Estimates from a network trained on simulations for known or invented materials (not calculations).

At the ML-r2SCAN meta-GGA level, a neutral carbon vacancy defect (VC) in TaTiC (space group C2/m, monoclinic) (C-rich regime) shows a defect formation energy of 2.84 eV.